Surrogate-model predictions

According to estimated HSE06, a vacancy–nitrogen defect pair (Va_Al–Nᵢ) in aluminium nitride has an Eb (Fermi level at the conduction band minimum, energy cost of separating the pair) of -1.85 eV.
According to estimated HSE06, a lithium–manganese defect pair (Li_La–Mnᵢ) in hexagonal lanthanum(III) oxide [No. 164] has an Eb ((Li_La–Mnᵢ)³⁻ from Li_La²⁻ + Mnᵢ¹⁻, energy cost of separating the pair) of 0.27 eV.
At the surrogate HSE06 level, F on C's site next to interstitial C in 4H-SiC [P63mc] shows an Eb (Fermi level in the middle of the gap, energy cost of separating the pair) of 4.32 eV.
According to ML-predicted HSE06, a magnesium–vacancy defect pair (Mg_Sc–Va_O) in C-type scandium(III) oxide has an Eb ((Mg_Sc–Va_O)⁰ from Mg_Sc¹⁻ + Va_O¹⁺, energy cost of separating the pair) of 0.46 eV.